crystal & space group & method & result \\
\hline
C6H8N2O2S2(001) slab & P21/c & an ML model of the study of adsorption in HSE06+D4 (starting from r2SCAN+rVV10's structures) & adsorption energy E_ads of CO calculated using HSE06 with the D4 dispersion correction -0.15 eV \\
Al3LuGeC4(0001) slab & P3m1 & an ML model of the study of adsorption in HSE06+D4 (starting from r2SCAN's structures) & adsorption energy ΔE_H calculated with HSE06+D4 -0.81 eV \\